None of the values below was calculated or measured; each is a machine-learned estimate of what the named method would yield. Some random noise has been added.

Modelling the nearest-neighbour configuration of the Si_Se substitutional defect and Ge on the W sublattice in WSe2 (P63/mmc) with surrogate HSE06, one finds that the complex binding energy (sum of the two neutral formation energies minus that of the neutral pair) is 0.2 eV.
For the pairwise binding energy for Pd at an interstitial site and Cl at an interstitial site on neighbouring sites in La2O3 (P-3m1) (remark: all defects neutral), the surrogate HSE06 value is about 4.25 eV.
The entry for a complex of Ba on the Al sublattice and substitutional Se on the N site at nearest-neighbour separation in AlN (P63mc) records the surrogate HSE06 pair binding energy (energy of the isolated neutral defects minus that of the neutral pair) as 3.8 eV.
The surrogate HSE06 neutral binding energy (referenced to the two isolated neutral defects, positive if pairing is favoured) for a vacancy left by a missing Zn atom next to a single As atom replacing O in crystalline InGaZnO4, with Ga and Zn ordered in rows is 4.0 eV.
Surrogate HSE06 puts the binding energy (neutral pair relative to its separate neutral parts, positive if bound) for ZrSiO4 with an interstitial C atom sitting right next to Ca at a site normally held by Si at 5.1 eV.
Turning to a single As atom replacing O paired with Ga at a site normally held by Cu at nearest-neighbour distance in cuprite Cu2O, the surrogate HSE06 pair binding energy (neutral charge states, negative if unbound) amounts to 1.77 eV.
For a system consisting of zinc-blende AlAs with a single Co interstitial sitting right next to the Ni interstitial, the surrogate HSE06 neutral-state binding energy is 1.4 eV.
